Estimates for ideal, clean interfaces

With ML-predicted r2SCAN+rVV10, we obtain for the Pd3Sn(111)/TaN(10-10) [P-6m2] interface a W_sep of 1.72 J/m^2.

With ML-predicted r2SCAN+rVV10, we obtain for R-3m Bi3Se4(0001) on Pnna GeAsSe(001) (remark: this method failed a lab check: work of separation) a W_sep of 0.26 J/m^2.

With ML-predicted r2SCAN+rVV10, we obtain for Fm-3m AcH2(111) on Pm-3m ScPd3(110) a W_sep of 2.63 J/m^2.

With ML-predicted r2SCAN+rVV10, we obtain for the Ni(100)/CaHCl(001) interface (remark: this method failed a lab check: work of separation) a W_sep of 0.49 J/m^2.